Estimates, from a fitted model

compound | ML-estimated thermionic work function [electron volts]
Mg2C, 3.80
PdIr6TiNd3, 3.57
BiRe2K4SBr13, 4.77
SmSi2AgSe6, 5.15
Bi2W, 4.31
AuZnCsS2, 4.17
BaFe1.98Co0.02As2, 3.11
YbNi66, 4.97
PSe2 (P-3m1), 4.99
La1.95Sr1.05Mn2O7, 3.73
Lu0.05Cu0.01Bi1.95TeSe2, 5.24
Sn3RuS3Se2, 4.90
PtB6, 5.36
Hg4Se3, 4.92
Zn2GeS4, 5.66
F6IPSe6, 5.51
Ca0.55Ba0.45Co1.92As2, 3.87
Sn2Sb2Te5, 4.97
La0.49Ca0.51B6, 2.79